A fitted model's guesses for real and hypothetical materials (not simulated directly)

Compound & Method & Remark & Result \\
\hline
β-(Al$_x$Ga$_{1-x}$)$_2$O$_3$ (x = 0.375)–β-Al$_{0.25}$In$_{0.5}$Ga$_{1.25}$O$_3$ heterointerface, (001) orientation, at the in-plane lattice constant of β-AlIn$_{0.25}$Ga$_{0.75}$O$_3$ & an ML model of a dielectric-dependent hybrid+SOC & this method failed a lab check & conduction band offset E$_c$(β-Al$_{0.25}$In$_{0.5}$Ga$_{1.25}$O$_3$) − E$_c$(β-Al$_{0.75}$Ga$_{1.25}$O$_3$) -0.86 eV \\
YAl$_x$Sc$_{1-x}$O$_3$ (x = 0.5)–LaGaO$_3$ heterointerface, (001) orientation, at the in-plane lattice constant of CaGeO$_3$ & an ML model of a dielectric-dependent hybrid+SOC & this method failed a lab check & conduction band offset E$_c$(LaGaO$_3$) − E$_c$(YAl$_{0.5}$Sc$_{0.5}$O$_3$) -1.09 eV \\
Sr$_{0.5}$Pb$_{0.5}$Sn$_{0.75}$Ti$_{0.25}$O$_3$–NaSbO$_3$ heterointerface, (001) orientation, at the in-plane lattice constant of SrZr$_{0.25}$Ti$_{0.75}$O$_3$ & an ML model of a dielectric-dependent hybrid+SOC & this method failed a lab check & conduction band offset E$_c$(NaSbO$_3$) − E$_c$(Sr$_{0.5}$Pb$_{0.5}$Sn$_{0.75}$Ti$_{0.25}$O$_3$) -2.33 eV \\
KNbO$_3$–Ba$_x$Sr$_{1-x}$HfO$_3$ (x = 0.5) heterointerface, (001) orientation, at the in-plane lattice constant of KNbO$_3$ & an ML model of a dielectric-dependent hybrid+SOC & this method failed a lab check & conduction band offset E$_c$(Ba$_{0.5}$Sr$_{0.5}$HfO$_3$) − E$_c$(KNbO$_3$) 2.73 eV \\
PbHfO$_3$–Sr$_x$Pb$_{1-x}$HfO$_3$ (x = 0.5) heterointerface, (001) orientation, at the in-plane lattice constant of K$_{0.5}$Ag$_{0.5}$TaO$_3$ & an ML model of a dielectric-dependent hybrid+SOC & this method failed a lab check & conduction band offset E$_c$(Sr$_{0.5}$Pb$_{0.5}$HfO$_3$) − E$_c$(PbHfO$_3$) 0.92 eV \\
LaInO$_3$–SrSnS$_3$ heterointerface, (001) orientation, at the in-plane lattice constant of Sr$_{0.5}$Pb$_{0.5}$Hf$_{0.75}$Ge$_{0.25}$O$_3$ & an ML model of a dielectric-dependent hybrid+SOC & this method failed a lab check & conduction band offset E$_c$(SrSnS$_3$) − E$_c$(LaInO$_3$) -1.92 eV \\
SrHfO3/Sr0.5Pb0.5Hf0.75Ti0.25O3 on KTaO3(001) & an ML model of a dielectric-dependent hybrid+SOC & this method failed a lab check & conduction band offset E$_c$(Sr$_{0.5}$Pb$_{0.5}$Hf$_{0.75}$Ti$_{0.25}$O$_3$) − E$_c$(SrHfO$_3$) -1.44 eV \\
LaAl$_x$Sc$_{1-x}$O$_3$ (x = 0.75)–La$_x$Y$_{1-x}$GaO$_3$ (x = 0.5) heterointerface, (001) orientation, at the in-plane lattice constant of LaGaO$_3$ & an ML model of a dielectric-dependent hybrid+SOC & this method failed a lab check & conduction band offset E$_c$(La$_{0.5}$Y$_{0.5}$GaO$_3$) − E$_c$(LaAl$_{0.75}$Sc$_{0.25}$O$_3$) -0.20 eV \\
KNbO$_3$–Ba$_x$Sr$_{1-x}$HfO$_3$ (x = 0.5) heterointerface, (001) orientation, at the in-plane lattice constant of SrHfO$_3$ & an ML model of a dielectric-dependent hybrid+SOC & this method failed a lab check & conduction band offset E$_c$(Ba$_{0.5}$Sr$_{0.5}$HfO$_3$) − E$_c$(KNbO$_3$) 2.72 eV \\
β-Al$_x$In$_{1-x}$GaO$_3$ (x = 0.75)–β-Al$_{0.5}$In$_{0.25}$Ga$_{1.25}$O$_3$ heterointerface, ($\bar{2}$01) orientation, at the in-plane lattice constant of β-Al$_{1.5}$Ga$_{0.5}$O$_3$ & an ML model of a dielectric-dependent hybrid+SOC & this method failed a lab check & conduction band offset E$_c$(β-Al$_{0.5}$In$_{0.25}$Ga$_{1.25}$O$_3$) − E$_c$(β-Al$_{0.75}$In$_{0.25}$GaO$_3$) -0.25 eV \\
β-(Al$_x$Ga$_{1-x}$)$_2$O$_3$ (x = 0.375)–β-AlGaO$_3$ heterointerface, ($\bar{2}$01) orientation, at the in-plane lattice constant of β-Al$_{0.5}$Ga$_{1.5}$O$_3$ & an ML model of a dielectric-dependent hybrid+SOC & this method failed a lab check & conduction band offset E$_c$(β-AlGaO$_3$) − E$_c$(β-Al$_{0.75}$Ga$_{1.25}$O$_3$) 0.26 eV \\
PbHfO$_3$–BaZrO$_3$ heterointerface, (001) orientation, at the in-plane lattice constant of PrScO$_3$ & an ML model of a dielectric-dependent hybrid+SOC & this method failed a lab check & conduction band offset E$_c$(BaZrO$_3$) − E$_c$(PbHfO$_3$) 0.76 eV \\
BaSn$_x$Ge$_{1-x}$O$_3$ (x = 0.75)–BaTiO$_3$ heterointerface, (001) orientation, at the in-plane lattice constant of KTaO$_3$ & an ML model of a dielectric-dependent hybrid+SOC & this method failed a lab check & conduction band offset E$_c$(BaTiO$_3$) − E$_c$(BaSn$_{0.75}$Ge$_{0.25}$O$_3$) 1.05 eV \\
SrHf$_x$Ti$_{1-x}$O$_3$ (x = 0.75)–BaZrO$_3$ heterointerface, (001) orientation, at the in-plane lattice constant of SrHf$_{0.75}$Ti$_{0.25}$O$_3$ & an ML model of a dielectric-dependent hybrid+SOC & this method failed a lab check & conduction band offset E$_c$(BaZrO$_3$) − E$_c$(SrHf$_{0.75}$Ti$_{0.25}$O$_3$) 0.34 eV \\
KTa$_x$Sb$_{1-x}$O$_3$ (x = 0.75)–KNbO$_3$ heterointerface, (001) orientation, at the in-plane lattice constant of SrTiO$_3$ & an ML model of a dielectric-dependent hybrid+SOC & this method failed a lab check & conduction band offset E$_c$(KNbO$_3$) − E$_c$(KTa$_{0.75}$Sb$_{0.25}$O$_3$) -0.94 eV \\
PbTiO$_3$–LaScO$_3$ heterointerface, (001) orientation, at the in-plane lattice constant of BaHf$_{0.25}$Ti$_{0.75}$O$_3$ & an ML model of a dielectric-dependent hybrid+SOC & this method failed a lab check & conduction band offset E$_c$(LaScO$_3$) − E$_c$(PbTiO$_3$) 2.78 eV \\
SrHf$_x$Sn$_{1-x}$O$_3$ (x = 0.5)–LaAl$_x$Sc$_{1-x}$O$_3$ (x = 0.5) heterointerface, (001) orientation, at the in-plane lattice constant of PbHfO$_3$ & an ML model of a dielectric-dependent hybrid+SOC & this method failed a lab check & conduction band offset E$_c$(LaAl$_{0.5}$Sc$_{0.5}$O$_3$) − E$_c$(SrHf$_{0.5}$Sn$_{0.5}$O$_3$) 0.00 eV \\
SrGeO3/NaTaO3 on SrTiO3(001) & an ML model of a dielectric-dependent hybrid+SOC & this method failed a lab check & conduction band offset E$_c$(NaTaO$_3$) − E$_c$(SrGeO$_3$) 1.79 eV \\
LaAlO$_3$–PbHf$_x$Ge$_{1-x}$O$_3$ (x = 0.25) heterointerface, (001) orientation, at the in-plane lattice constant of LSAT & an ML model of a dielectric-dependent hybrid+SOC & this method failed a lab check & conduction band offset E$_c$(PbHf$_{0.25}$Ge$_{0.75}$O$_3$) − E$_c$(LaAlO$_3$) -1.52 eV \\
PbHf0.5Ge0.5O3/SrHf0.25Ti0.75O3 on PbSnO3(001) & an ML model of a dielectric-dependent hybrid+SOC & this method failed a lab check & conduction band offset E$_c$(SrHf$_{0.25}$Ti$_{0.75}$O$_3$) − E$_c$(PbHf$_{0.5}$Ge$_{0.5}$O$_3$) -0.41 eV \\
NaTaO3/Ba0.5Pb0.5Sn0.25Ti0.75O3 on SrTi0.75Ge0.25O3(001) & an ML model of a dielectric-dependent hybrid+SOC & this method failed a lab check & conduction band offset E$_c$(Ba$_{0.5}$Pb$_{0.5}$Sn$_{0.25}$Ti$_{0.75}$O$_3$) − E$_c$(NaTaO$_3$) -0.57 eV \\
Sr$_x$Ca$_{1-x}$ZrO$_3$ (x = 0.5)–Ba$_{0.5}$Pb$_{0.5}$Hf$_{0.75}$Ge$_{0.25}$O$_3$ heterointerface, (001) orientation, at the in-plane lattice constant of LaScO$_3$ & an ML model of a dielectric-dependent hybrid+SOC & this method failed a lab check & conduction band offset E$_c$(Ba$_{0.5}$Pb$_{0.5}$Hf$_{0.75}$Ge$_{0.25}$O$_3$) − E$_c$(Sr$_{0.5}$Ca$_{0.5}$ZrO$_3$) -0.77 eV \\
SrTiO$_3$–SrHf$_x$Ti$_{1-x}$O$_3$ (x = 0.5) heterointerface, (001) orientation, at the in-plane lattice constant of SrZr$_{0.75}$Sn$_{0.25}$O$_3$ & an ML model of a dielectric-dependent hybrid+SOC & this method failed a lab check & conduction band offset E$_c$(SrHf$_{0.5}$Ti$_{0.5}$O$_3$) − E$_c$(SrTiO$_3$) 0.82 eV \\
KTaO3/AgTaO3 on SrSnO3(001) & an ML model of a dielectric-dependent hybrid+SOC & this method failed a lab check & conduction band offset E$_c$(AgTaO$_3$) − E$_c$(KTaO$_3$) 0.15 eV \\